Machine-learning estimates, not calculations

formula, method, remark, work of separation [J m-2]
Al(001) on a KBr(001) (rock salt type) substrate, estimated r2SCAN+rVV10, this method failed a lab check: a work of adhesion's change between two substrates, 0.27
Bi2Te2S(0001) (R-3m)/YI3(0001) (R-3) interface, estimated r2SCAN+rVV10, -, 0.22
Y2C(10-14) (R-3m)/SrF2(111) (Fm-3m) interface, estimated r2SCAN+rVV10, this method failed a lab check: work of separation, 0.75
Pm-3m KMgF3(100) on I-42m Cu2HgGeS4(001), estimated r2SCAN+rVV10, -, 0.43
As2Te3(001) (C2/m)/KNdS2(10-11) (R-3m) interface, estimated r2SCAN+rVV10, -, 0.4
RuAl(100) (Pm-3m)/SrGa4(112) (I4/mmm) interface, estimated r2SCAN+rVV10, -, 4.16
Co2Si(001) (Pnma)/CoAl(110) (Pm-3m) interface, estimated r2SCAN+rVV10, -, 3.66
Pnma TiSi(110) on R-3c ScBO3(10-14), estimated r2SCAN+rVV10, this method failed a lab check: work of separation, 1.25